a-Hf–Al–O–N (27.6 at.% Hf, 8.7 at.% Al, 54.8 at.% O and 8.9 at.% N)
functional: ML-DFT (r2SCAN)
remark: a learned potential made the glass
low-frequency dielectric constant: 18.3

a-Sn–Zn–Ge–O (25.4 at.% Sn, 6 at.% Zn, 3.9 at.% Ge and 64.7 at.% O)
functional: ML-DFT (r2SCAN)
remark: a learned potential made the glass
low-frequency dielectric constant: 14.1

a-Si–Ca–B–O–N (23.6 at.% Si, 12.9 at.% Ca, 6.4 at.% B, 32 at.% O and 25.1 at.% N)
functional: ML-DFT (r2SCAN)
remark: a learned potential made the glass
low-frequency dielectric constant: 8.8

a-Al–Lu–Sc–Hf–O (19.9 at.% Al, 8.6 at.% Lu, 5.5 at.% Sc, 5.1 at.% Hf and 61 at.% O)
functional: ML-DFT (r2SCAN)
remark: a learned potential made the glass
low-frequency dielectric constant: 12.7

amorphous Si61B29Hf10 oxide
functional: ML-DFT (r2SCAN)
remark: a learned potential made the glass
low-frequency dielectric constant: 4.48

a-Hf–Al–O–N (22.2 at.% Hf, 16.8 at.% Al, 43.9 at.% O and 17.1 at.% N)
functional: ML-DFT (r2SCAN)
remark: a learned potential made the glass
low-frequency dielectric constant: 16.9

a-Al–Y–O–N (33.8 at.% Al, 12.5 at.% Y, 22.6 at.% O and 31.2 at.% N)
functional: ML-DFT (r2SCAN)
remark: a learned potential made the glass
low-frequency dielectric constant: 13.0

amorphous W75Si25 oxynitride with 50% N
functional: ML-DFT (r2SCAN)
remark: a learned potential made the glass
low-frequency dielectric constant: 15.0

a-In–Ge–Ga–O (28.1 at.% In, 7.3 at.% Ge, 3.1 at.% Ga and 61.5 at.% O)
functional: ML-DFT (r2SCAN)
remark: a learned potential made the glass
low-frequency dielectric constant: 14.5

a-Al–Ba–O (26.8 at.% Al, 16.5 at.% Ba and 56.7 at.% O)
functional: ML-DFT (r2SCAN)
remark: a learned potential made the glass
low-frequency dielectric constant: 11.1

a-AlSiNH (atomic ratio Al:Si:N:H = 20:17:25:38, ρ = 2.051 g/cm³)
functional: ML-DFT (r2SCAN)
remark: a learned potential made the glass
low-frequency dielectric constant: 6.77

amorphous Al81B19 oxide
functional: ML-DFT (r2SCAN)
remark: a learned potential made the glass
low-frequency dielectric constant: 7.6